Machine-learning estimates, not calculations

1. Fe(100)/Zn(0001) interface: ML-estimated r²SCAN+rVV10 ideal work of separation 3.37 J/m2
2. CuPd(110) coating on LaGaO3(100) (orthorhombic perovskite structure): ML-estimated r²SCAN+rVV10 (remark: this method failed a lab check: a work of adhesion's change between two substrates) ideal work of separation 1.45 J/m2
3. Co2B(211)/RbAlF4(001) interface: ML-estimated r²SCAN+rVV10 (remark: this method failed a lab check: work of separation) ideal work of separation 0.22 J/m2
4. Cd2GeAs4(001)/SrO(100) interface: ML-estimated r²SCAN+rVV10 ideal work of separation 0.4 J/m2
5. Fm-3m HgPo(100) on Pm-3m VRh3(111): ML-estimated r²SCAN+rVV10 ideal work of separation 2.52 J/m2
6. Cmcm ScGe2(010) on Pm-3m TmTl(110): ML-estimated r²SCAN+rVV10 ideal work of separation 2.24 J/m2
7. Pd(111)/BiI3(0001) interface: ML-estimated r²SCAN+rVV10 (remark: this method failed a lab check: work of separation) ideal work of separation 1.01 J/m2
8. Fe(100)/LaMg2(100) interface: ML-estimated r²SCAN+rVV10 ideal work of separation 2.59 J/m2
9. fcc Co(100)/Ba2ZnSb2(010) interface: ML-estimated r²SCAN+rVV10 (remark: this method failed a lab check: work of separation) ideal work of separation 1.53 J/m2
10. I-42d AgGaTe2(110) on F-43m LuNiSb(110): ML-estimated r²SCAN+rVV10 ideal work of separation 1.75 J/m2
11. P-3m1 TiTe2(0001) on P63mc ZnO(0001)B: ML-estimated r²SCAN+rVV10 (remark: this method failed a lab check: work of separation) ideal work of separation 0.61 J/m2
12. R-3m Bi4Se3(0001) on P213 RhSi(111): ML-estimated r²SCAN+rVV10 ideal work of separation 1.45 J/m2
13. BaAg5(0001)/InGaO3(0001) interface: ML-estimated r²SCAN+rVV10 (remark: this method failed a lab check: work of separation) ideal work of separation 1.66 J/m2
14. Rb2PtS2(013)/NaF(100) interface: ML-estimated r²SCAN+rVV10 ideal work of separation 0.44 J/m2
15. Au(110)/MgMoN2(0001) interface: ML-estimated r²SCAN+rVV10 (remark: this method failed a lab check: work of separation) ideal work of separation 2.37 J/m2
16. NbP(101)/BaPd(010) interface: ML-estimated r²SCAN+rVV10 ideal work of separation 2 J/m2
17. Ti8C5(0001)/SiS2(100) interface: ML-estimated r²SCAN+rVV10 (remark: this method failed a lab check: work of separation) ideal work of separation 2.54 J/m2
18. Ti2C(110)/LaYO3(100) interface: ML-estimated r²SCAN+rVV10 (remark: this method failed a lab check: work of separation) ideal work of separation 2.58 J/m2
19. Mg(0001) on TaC(110) (rock salt structure): ML-estimated r²SCAN+rVV10 (remark: this method has passed no lab check, and failed one on pairs that react) ideal work of separation 3.01 J/m2
20. SiO2(001) [P41212]/Gd2Ti2O7(100) interface: ML-estimated r²SCAN+rVV10 ideal work of separation 1.97 J/m2
21. ScAl3(111)/CaCO3(0001) interface: ML-estimated r²SCAN+rVV10 (remark: this method failed a lab check: work of separation) ideal work of separation 0.75 J/m2
22. Nb3B4(001)/ThN(111) interface: ML-estimated r²SCAN+rVV10 ideal work of separation 3.48 J/m2
23. ZnWO4(010)/CdAs2O6(10-10) interface: ML-estimated r²SCAN+rVV10 ideal work of separation 0.78 J/m2
24. Pbam Y4C5(110) on C2/c Nb2O5(111): ML-estimated r²SCAN+rVV10 (remark: this method failed a lab check: work of separation) ideal work of separation 2.26 J/m2